Estimated by a model fitted to DFT

| crystal | theory | remark | work of separation [J/m²] |
|---|---|---|---|
| Pbcn W2C(111) on Im-3m Nb(110) | ML-r²SCAN+rVV10 | - | 4.71 |
| Hf3Ge(110) [P42/n]/GaAs(110) [F-43m] | ML-r²SCAN+rVV10 | this method failed a lab check: work of separation | 2.98 |